Estimates from a network trained on simulations for known or invented materials.

Sc6Te5 (space group R3m) | ML-DFT-r2SCAN | E_form -1.16 eV/atom
MoP/6H-SiC(000-1) Schottky contact | ML-r²SCAN with HSE06 band edges (remark: this method failed a lab check) | n-type SBH 0.72 eV
β-(InxGa1−x)2O3 (x = 0.125)/β-AlInxGa1−xO3 (x = 0.5) heterostructure on a (001) β-Ga2O3 substrate | an ML model of a dielectric-dependent hybrid with spin–orbit coupling (remark: this method failed a lab check) | electron barrier from β-In0.25Ga1.75O3 into β-AlIn0.5Ga0.5O3 0.28 eV
LaU2 (space group C2/c) | ML-r²SCAN+rVV10 | bulk modulus B0 69 GPa
amorphous Zr0.8Sc0.2O1.9 on InAs | ML-r²SCAN with hybrid band edges (remark: a learned potential made the glass; this method failed a lab check) | electron injection barrier 2.96 eV
BaCd2Mn2Si4O14 (space group C2) | ML-DFT-HSE06 | electronic part of the relative permittivity (εel) 3.36
Cu2ZnSiTe3S (space group Cm), Eu_Zn | an ML model of the study of a defect (r²SCAN, against HSE06's band edges) (remark: further charges may be stable) | ΔEf of the defect at midgap under optimal growth conditions for its formation 1.40 eV
fcc Ag, Rh in dilute solid solution | ML-DFT-r2SCAN | solution energy E_sol (elemental solute reference) 0.75 eV
Mg2Ga2Se4S (space group P-3m1) | ML-r²SCANh | estimated band-gap energy 1.66 eV
Li4CrCuTe2O12 (space group P1) | ML-DFT-r2SCAN | estimated band-gap energy 0.60 eV
Sn3Bi7ClO13 (space group Cc) | ML-DFT-r2SCAN | shear modulus of elasticity 18.2 GPa
CuPd2Se4 (space group Pmma) | ML-DFT-r2SCAN | bulk modulus B0 83 GPa
CsLiBe2I3BrCl2 (space group C2) | ML-r²SCAN+rVV10 | estimated band-gap energy 4.93 eV
AlAs0.4375Sb0.5625/AlP on InP(001) | ML-HSE06 with spin–orbit coupling (remark: this method failed a lab check) | hole barrier from AlAs0.4375Sb0.5625 into AlP 0.71 eV
Mo(110) on top of zabuyelite-structured Li2CO3(001) | ML-r²SCAN+rVV10 with HSE06 band edges | n-type SBH 3.33 eV
ScF3 (space group Pnma), Br_i | an ML model of the study of a defect (r²SCAN, against HSE06's band edges) (remark: further charges may be stable) | ΔEf of the defect at midgap under optimal growth conditions for its formation 5.29 eV